Rough figures, taken from calculations and perturbed at random

At the approximate HSE06 level, a nearest-neighbor pair of a Be vacancy and a vacant Be site in bromellite (BeO) (remark: v_Be–v_Be can rearrange into a lower defect) shows a ε(0/-1) above the valence band maximum of 2.05 eV.
At the approximate HSE06 level, the nearest-neighbour configuration of an empty Mo lattice site and Ta on the Mo sublattice in 2H-MoS2 in P63/mmc (remark: Ta_Mo–v_Mo(-3) may not be converged) shows a binding energy of the complex formed via Ta_Mo(-1) + v_Mo(-2) → Ta_Mo–v_Mo(-3) of -0.55 eV.
At the approximate HSE06 level, the C_Al-H_i pair in sapphire (Al2O3) (remark: C_Al–H_i(-2) has rearranged away from the named sites) shows a binding energy of the -2 complex of 3.82 eV.
According to approximate HSE06, a complex of a single B atom replacing Si and the O interstitial at nearest-neighbour separation in β-Si3N4 (remark: the host may rearrange around B_Si–O_i(-3); B_Si–O_i can rearrange into a lower defect; the host may rearrange around O_i(-2)) has a stabilization energy of the pair in B_Si(-1) + O_i(-2) → B_Si–O_i(-3) of -0.16 eV.
At the approximate HSE06 level, a complex of B substituting for Ge and a F_i interstitial in zinc-blende SiGe in F-43m (an ordered alloy) (remark: B_Ge–F_i(0) can rearrange into a lower defect; B_Ge–F_i can rearrange into a lower defect; F_i can rearrange into a lower defect) shows a E_B (neutral) of 1.45 eV.
According to approximate r2SCAN, Cr in interstitial configuration carrying total charge +1 in MgO in Fm-3m (rock-salt, unpaired electrons: 5) has a migration barrier (in all three dimensions) of 0.09 eV.
According to approximate HSE06, one Ta atom in place of a host Hf atom adjacent to N substituting for O in monoclinic HfO2 has a binding energy of the complex formed via N_O(-1) + Ta_Hf(+1) → N_O–Ta_Hf(0) of 0.68 eV.
At the approximate HSE06 level, Sn_Si with a neighbouring V_Si in the +1 charge state in 3C-SiC (unpaired electrons: 1) shows a hopping barrier for long-range diffusion (in all three dimensions) of 7.84 eV.
According to approximate r2SCAN, Hf interstitial, q = +2 in ZnS in F-43m (zinc-blende) has a diffusion barrier (in all three dimensions) of 0.61 eV.
According to approximate HSE06, Ge on La's site next to a vacancy of La in hexagonal La2O3 (remark: Ge_La–v_La can rearrange into a lower defect) has a binding energy (positive if they attract) (Fermi level at mid-gap) of 0.83 eV.
At the approximate HSE06 level, Be on Ga's site next to Ga on As's site in zinc-blende GaAs shows a binding energy, neutral complex from neutral partners of 1.25 eV.
At the approximate HSE06 level, Si_int, q = +4 in SnO2 in P42/mnm (rutile) (remark: In r2SCAN a form with the displaced host atom further from the guest, or the host further rearranged, lies up to 0.2 eV below the lowest compact form) shows a diffusion barrier (along [0 0 1]) of 0.28 eV.
According to approximate HSE06, the V_C-V_C complex in diamond has an association energy for v_C(-1) + v_C(0) → v_C–v_C(-1) of 3.59 eV.
According to approximate HSE06, Y at a site normally held by Ti immediately neighbouring an extra H atom between lattice sites in anatase TiO2 in I41/amd has a binding energy, neutral complex from neutral partners of 2.92 eV.
According to approximate HSE06, La on Zr's site next to Sr on Zr's site in monoclinic ZrO2 (remark: the host may rearrange around La_Zr–Sr_Zr(0); the host may rearrange around La_Zr–Sr_Zr(-1)) has an energy of the 0/-1 transition above the valence band top of 0.71 eV.
According to approximate r2SCAN, migration of interstitial C in InGaAs2 in P-4m2 (ordered zinc-blende, charge +2) has a kinetic barrier to long-range diffusion (within the (0 0 1) plane) of 1.15 eV.
According to approximate HSE06, an empty P lattice site paired with the C_P substitutional defect at nearest-neighbour distance in zinc-blende InP in F-43m has a transition level above valence band (+2/0) of -0.07 eV.
At the approximate HSE06 level, a complex of gallium substituting for aluminum and oxygen substituting for nitrogen in wurtzite AlN shows a depth of the +1/-1 level below the CBM of 0.89 eV.
According to approximate HSE06, a single Mg atom replacing Si paired with substitutional Ge on the Si site at nearest-neighbour distance in alpha-quartz SiO2 has a E(-1/-2) − E_VBM of 2.97 eV.
At the approximate HSE06 level, O_N with a neighbouring V_N in the +2 charge state in GaN (wurtzite) (remark: The guest and the vacancy have formal charges of one sign, so they may repel, and be kept together only by the definition) shows an activation energy for migration (within the (0 0 1) plane) of 4.16 eV.
At the approximate HSE06 level, the nearest-neighbour configuration of a single La atom replacing Zr and Ti occupying one Hf site in Hf0.5Zr0.5O2 in hafnia's polar orthorhombic form, with Hf and Zr in alternate (001) planes shows a binding energy at E_F = mid-gap of 0.29 eV.
According to approximate HSE06, substitutional S on the O sublattice beside a Cl_O substitution in beta-Ga2O3 has a binding energy in the neutral charge state of -0.05 eV.
According to approximate HSE06, diffusing Ni interstitials [0] in WS2 in P63/mmc (bulk 2H) has a long-range migration barrier (within the (0 0 1) plane) of 1.17 eV.
At the approximate HSE06 level, substitutional C on the N site in the first coordination shell of one C atom in place of a host N atom in BN in F-43m shows a binding energy, neutral complex from neutral partners of 1.26 eV.
According to approximate r2SCAN, interstitial N atoms in fcc Au has a migration barrier (in all three dimensions) of 1.22 eV.
According to approximate HSE06, a nearest-neighbor pair of an extra, interstitial H atom and Ge on the In site in bixbyite In2O3 has a pair binding energy at total charge +2 of -0.53 eV.
According to approximate HSE06, the nearest-neighbour configuration of substitutional Te on the P site and substitutional Te on the P site in zinc-blende GaP (remark: the host may rearrange around Te_P–Te_P(0)) has a binding energy, neutral complex from neutral partners of -0.1 eV.
According to approximate HSE06, substitutional La on the Zr sublattice next to a La atom occupying a Zr site in ZrSiO4 in I41/amd has a thermodynamic charge transition level (-1/-2) from the valence band of 1.01 eV.
At the approximate HSE06 level, substitutional Li on the Zn sublattice paired with a vacancy on the In site in InGaZnO4 in P2/m (an ordered alloy) (remark: Li_Zn–v_In(+1) can rearrange into a lower defect; the host may rearrange around Li_Zn–v_In(+1); a lower state of Li_Zn–v_In(+1) may be missing; Li_Zn–v_In can rearrange into a lower defect; the host may rearrange around v_In(0)) shows a binding energy (Fermi level at the valence band's top) of 1.49 eV.
According to approximate r2SCAN, In_Mo–V_Mo pair in bcc Mo has an activation energy for migration (in all three dimensions) of 1.37 eV.
At the approximate HSE06 level, the O_N-V_Si pair in sinoite (Si2N2O) (remark: O_N–v_Si(-3) may not be converged; O_N–v_Si can rearrange into a lower defect) shows a transition level above valence band (-2/-3) of 3.36 eV.
At the approximate HSE06 level, the Al_Ge substitutional defect as a nearest neighbour of N substituting for O in rutile GeO2 (remark: Al_Ge–N_O(+4) may not be converged; the host may rearrange around N_O(+4)) shows a binding energy of the pair in charge state +4 of 3.2 eV.